Machine-learning estimates, not calculations

According to ML-estimated HSE06, B on Si's site next to Sn on Si's site in beta-Si3N4 has a binding energy (attraction positive) for B_Si(-1) + Sn_Si(0) → B_Si–Sn_Si(-1) of 0.23 eV.

At the ML-estimated HSE06 level, a C_i interstitial next to a Cr_i interstitial in c-Si shows a binding energy (positive if they attract) (Fermi level at the conduction band's bottom) of 2.08 eV.

At the ML-HSE06 level, Ti at a site normally held by In next to a single N interstitial in ZB InP shows a binding energy of the +2 complex of 0.07 eV.

According to ML-estimated HSE06, Hf on Al's site next to Y on Al's site in α-Al2O3 has a binding energy (attraction positive) for Hf_Al(0) + Y_Al(0) → Hf_Al–Y_Al(0) of 0.5 eV.

At the estimated HSE06 level, the Ca_Ga-Ta_Ga complex in wurtzite GaN (space group P63mc) shows a binding energy of the neutral pair of 3.2 eV.

According to surrogate HSE06, a complex of a single Cu interstitial and the H_i defect at nearest-neighbour separation in monoclinic HfO2 has a fixed-charge binding energy (q = +3) of -0.32 eV.

At the ML-estimated HSE06 hybrid DFT level, a vanadium interstitial defect paired with an iron interstitial defect in alpha-quartz SiO2 (space group P3221) shows an E_bind (Fe_i[0] + vanadium_i[1-] ⇌ (Fe_i-vanadium_i)[1-], positive = bound) of 1.03 eV.

According to ML-HSE06, substitutional O on the S site adjacent to one Al atom in place of a host Mo atom in bulk 2H-MoS2 has a binding energy (attraction positive) for Al_Mo(-2) + O_S(0) → Al_Mo–O_S(-2) of 0.35 eV.

According to ML-HSE06, Ta on Zr's site next to interstitial Ni in monoclinic ZrO2 has a complex binding energy, Ta_Zr(+1) + Ni_i(+2) → Ta_Zr–Ni_i(+3) of -0.28 eV.

According to ML-estimated HSE06, an extra Cu atom between lattice sites as a nearest neighbour of Co at an interstitial site in wurtzite ZnO has a fixed-charge binding energy for Co_i(+1) + Cu_i(+1) → Co_i–Cu_i(+2) of -0.26 eV.

According to surrogate HSE06, the Ag_Cd-V_Cd pair in zinc-blende CdTe (space group F-43m) has a stabilization energy of the pair in Ag_Cd(-1) + v_Cd(-1) → Ag_Cd–v_Cd(-2) of -0.05 eV.

At the ML-predicted HSE06 level, the C_O substitutional defect next to one Sn atom in place of a host Ti atom in rutile TiO2 shows a binding energy (Fermi level at mid-gap) of 0.08 eV.

At the ML-predicted HSE06 level, the Li_i defect directly beside C at a site normally held by Si in 3C-SiC shows a E_B (neutral) of 0.37 eV.

According to estimated HSE06, interstitial Li immediately neighbouring a single Hf atom replacing Sr in tetragonal SrTiO3 (space group I4/mcm) has a complex binding energy with E_F at the conduction band's bottom of 0.1 eV.

At the ML-estimated HSE06 level, As replacing a Ge atom paired with a P_Ge substitution in SiGe, ordered as zinc blende (the real alloy is random) shows a binding energy with pair and constituents neutral of 0.02 eV.

At the ML-estimated HSE06 level, the first-neighbour pair formed by substitutional Mg on the Hf site and substitutional Cu on the Hf site in Hf0.5Zr0.5O2 in hafnia's polar orthorhombic form, with Hf and Zr in alternate (001) planes shows a binding energy (positive if they attract) (Cu_Hf(-3) + Mg_Hf(-2) → Cu_Hf–Mg_Hf(-5)) of -0.61 eV.